Surrogate-model predictions for materials that may not exist.

[an ML model of the study of a defect (r2SCAN, against HSE06's band edges)] Mg2GaSbN4 in Pmn21, V on Ga's site (remark: further charges may be stable): formation energy of the defect with the Fermi level at mid-gap, under growth conditions that favour it = 0.87 eV
[ML-r2SCAN meta-GGA] BaRaF4 in P-1, no. 2, (1 1 1) slab, from the bulk band edges: valence band maximum below the vacuum level = 7.43 eV
[ML-r2SCAN meta-GGA] amorphous Sb84Y16 oxide (remark: a learned potential made the glass): predicted electronic band gap taking tail states into account = 2.59 eV
[ML-r2SCAN+rVV10 with HSE06 band edges] Cr(110) on ZnGa2O4(001) (spinel structure): electron injection barrier = 0.48 eV
[ML-r2SCAN with HSE06 band edges] β-Ga2O3(100)–VGe2 interface (remark: this method failed a lab check): electron injection barrier = 0.61 eV
[ML-r2SCAN with HSE06 band edges] ZnGaON in Pca2_1, no. 29, interstitial H atom (H_i), in the growth that favours it most (remark: further charges may be stable): defect formation energy at mid-gap = 0.87 eV
[ML-r2SCAN+U] BaSrCa2Lu8O16 in P-4m2, no. 115 (remark: without LO-TO splitting): highest phonon wavenumber at q = 0 (without LO–TO splitting) = 648 cm⁻¹
[ML-r2SCAN meta-GGA] Sr3Ti deposited on a-HfO2 (remark: a learned potential made the glass; this method failed a lab check): effective metal work function = 3.25 eV